Surrogate-model predictions

Crystal & Functional & Remark & Work of separation per unit area [J m⁻²] \\
\hline
film of platinum diarsenide (100) on praseodymium oxybromide (001) & surrogate r²SCAN+rVV10 & - & 0.6 \\
film of dysprosium dihydride (111) on trivanadium silicide (100) & surrogate r²SCAN+rVV10 & - & 2.5 \\
film of hafnium dihydride (101) on K2MgH4(001) & surrogate r²SCAN+rVV10 & this method failed a lab check: work of separation & 0.6 \\
film of tungsten carbide (10-10) on YPt3(100) & surrogate r²SCAN+rVV10 & - & 4.7 \\